Sr0.5Pb0.5Zr0.25Ge0.75O3/PbTiO3 interface, strained to CaZr0.5Ge0.5O3 (001)
functional: an ML model of a dielectric-dependent hybrid+SOC
remark: this method failed a lab check
valence-band edge of Sr0.5Pb0.5Zr0.25Ge0.75O3 above that of PbTiO3: -0.51 eV

CaHfO3/SrSnO3 on SrTiO3(001)
functional: an ML model of a dielectric-dependent hybrid+SOC
remark: this method failed a lab check
valence-band edge of CaHfO3 above that of SrSnO3: 0.43 eV

BaTiO3/BaSn0.25Ti0.75O3 on KTaO3(001)
functional: an ML model of a dielectric-dependent hybrid+SOC
remark: this method failed a lab check
valence-band edge of BaTiO3 above that of BaSn0.25Ti0.75O3: 0.33 eV

Ba0.5Sr0.5TiO3/YInO3 on BaHf0.75Ti0.25O3(001)
functional: an ML model of a dielectric-dependent hybrid+SOC
remark: this method failed a lab check
valence-band edge of Ba0.5Sr0.5TiO3 above that of YInO3: 0.42 eV

PbZr0.25Ti0.75O3/SrHf0.75Sn0.25O3 on BiAl0.25Sc0.75O3(001)
functional: an ML model of a dielectric-dependent hybrid+SOC
remark: this method failed a lab check
valence-band edge of PbZr0.25Ti0.75O3 above that of SrHf0.75Sn0.25O3: 1.60 eV

SrxCa1−xHfO3 (x = 0.5)/SrSnO3 interface, strained to KNbO3 (001)
functional: an ML model of a dielectric-dependent hybrid+SOC
remark: this method failed a lab check
valence-band edge of Sr0.5Ca0.5HfO3 above that of SrSnO3: 0.26 eV

KNbO3/SrSnxTi1−xO3 (x = 0.25) interface, strained to K0.5Ag0.5NbO3 (001)
functional: an ML model of a dielectric-dependent hybrid+SOC
remark: this method failed a lab check
valence-band edge of KNbO3 above that of SrSn0.25Ti0.75O3: 0.06 eV

NaTaxNb1−xO3 (x = 0.25)/KTaxNb1−xO3 (x = 0.5) interface, strained to Sr0.5Pb0.5TiO3 (001)
functional: an ML model of a dielectric-dependent hybrid+SOC
remark: this method failed a lab check
valence-band edge of NaTa0.25Nb0.75O3 above that of KTa0.5Nb0.5O3: 0.01 eV

CaHfxSn1−xO3 (x = 0.25)/CaSnO3 interface, strained to Ba0.5Ca0.5HfO3 (001)
functional: an ML model of a dielectric-dependent hybrid+SOC
remark: this method failed a lab check
valence-band edge of CaHf0.25Sn0.75O3 above that of CaSnO3: 0.06 eV

Ba0.5Ca0.5Hf0.25Sn0.75O3/BiAlxSc1−xO3 (x = 0.25) interface, strained to SrTiO3 (001)
functional: an ML model of a dielectric-dependent hybrid+SOC
remark: this method failed a lab check
valence-band edge of Ba0.5Ca0.5Hf0.25Sn0.75O3 above that of BiAl0.25Sc0.75O3: -1.72 eV

SrxPb1−xZrO3 (x = 0.5)/BaxSr1−xTiO3 (x = 0.5) interface, strained to PbSnO3 (001)
functional: an ML model of a dielectric-dependent hybrid+SOC
remark: this method failed a lab check
valence-band edge of Sr0.5Pb0.5ZrO3 above that of Ba0.5Sr0.5TiO3: 0.47 eV

β-(AlxGa1−x)2O3 (x = 0.375)/β-Al0.5In0.25Ga1.25O3 interface, strained to β-Al0.25In0.25Ga1.5O3 (001)
functional: an ML model of a dielectric-dependent hybrid+SOC
remark: this method failed a lab check
valence-band edge of β-Al0.75Ga1.25O3 above that of β-Al0.5In0.25Ga1.25O3: -0.08 eV

K0.5Ag0.5Nb0.75Sb0.25O3/AgSbO3 interface, strained to SrTiO3 (001)
functional: an ML model of a dielectric-dependent hybrid+SOC
remark: this method failed a lab check
valence-band edge of K0.5Ag0.5Nb0.75Sb0.25O3 above that of AgSbO3: -0.40 eV

β-(InxGa1−x)2O3 (x = 0.125)/β-(AlxGa1−x)2O3 (x = 0.375) interface, strained to β-AlGaO3 (−201)
functional: an ML model of a dielectric-dependent hybrid+SOC
remark: this method failed a lab check
valence-band edge of β-In0.25Ga1.75O3 above that of β-Al0.75Ga1.25O3: 0.33 eV

KSbO3/LaScO3 on LaInO3(001)
functional: an ML model of a dielectric-dependent hybrid+SOC
remark: this method failed a lab check
valence-band edge of KSbO3 above that of LaScO3: -0.14 eV

LaAlxIn1−xO3 (x = 0.25)/YInO3 interface, strained to SrTiO3 (001)
functional: an ML model of a dielectric-dependent hybrid+SOC
remark: this method failed a lab check
valence-band edge of LaAl0.25In0.75O3 above that of YInO3: 0.12 eV

BaZrxSn1−xO3 (x = 0.75)/PbSnO3 interface, strained to PbSnO3 (001)
functional: an ML model of a dielectric-dependent hybrid+SOC
remark: this method failed a lab check
valence-band edge of BaZr0.75Sn0.25O3 above that of PbSnO3: -1.00 eV

YScO3/SrHfO3 interface, strained to GdScO3 (001)
functional: an ML model of a dielectric-dependent hybrid+SOC
remark: this method failed a lab check
valence-band edge of YScO3 above that of SrHfO3: 0.62 eV

β-Al0.25In0.25Ga1.5O3/β-Al1.25In0.5Ga0.25O3 interface, strained to β-Al1.25Ga0.75O3 (001)
functional: an ML model of a dielectric-dependent hybrid+SOC
remark: this method failed a lab check
valence-band edge of β-Al0.25In0.25Ga1.5O3 above that of β-Al1.25In0.5Ga0.25O3: 0.08 eV

KTaxNb1−xO3 (x = 0.5)/LaxY1−xScO3 (x = 0.5) interface, strained to LaGa0.25Sc0.75O3 (001)
functional: an ML model of a dielectric-dependent hybrid+SOC
remark: this method failed a lab check
valence-band edge of KTa0.5Nb0.5O3 above that of La0.5Y0.5ScO3: 0.12 eV

β-Al0.25In0.5Ga1.25O3/β-(AlxGa1−x)2O3 (x = 0.125) interface, strained to β-Ga2O3 (001)
functional: an ML model of a dielectric-dependent hybrid+SOC
remark: this method failed a lab check
valence-band edge of β-Al0.25In0.5Ga1.25O3 above that of β-Al0.25Ga1.75O3: 0.18 eV

BiGaO3/SrSnO3 interface, strained to PbHfO3 (001)
functional: an ML model of a dielectric-dependent hybrid+SOC
remark: this method failed a lab check
valence-band edge of BiGaO3 above that of SrSnO3: 1.41 eV

CaHfO3/NaSbO3 on AgNbO3(001)
functional: an ML model of a dielectric-dependent hybrid+SOC
remark: this method failed a lab check
valence-band edge of CaHfO3 above that of NaSbO3: 0.47 eV

La0.5Bi0.5Al0.25Sc0.75O3/KxNa1−xTaO3 (x = 0.5) interface, strained to SrTiO3 (001)
functional: an ML model of a dielectric-dependent hybrid+SOC
remark: this method failed a lab check
valence-band edge of La0.5Bi0.5Al0.25Sc0.75O3 above that of K0.5Na0.5TaO3: 1.17 eV